Machine-learning estimates, not calculations

* TiAl (110)/δ-NbN (100) junction: estimated r2SCAN+rVV10 work of separation W_sep 2.41 J/m2
* Y2BiO2 (001)/ScGe (111) junction: estimated r2SCAN+rVV10 work of separation W_sep 1.92 J/m2
* Mo (100)/SrTl (100) junction: estimated r2SCAN+rVV10 work of separation W_sep 2.53 J/m2
* R-3m HgIn(10-14) on P21212 Pd7Se4(110): estimated r2SCAN+rVV10 work of separation W_sep 2.12 J/m2